| Compound | Space group | Theory | Result |
|---|---|---|---|
| FeGa3O6 | No. 2 | ML-r²SCAN and HSE06 | static εr 12.0 |
| Ti10NbBi3O8 | Cmme | ML-r2SCAN | predicted electronic band gap 0.00 eV |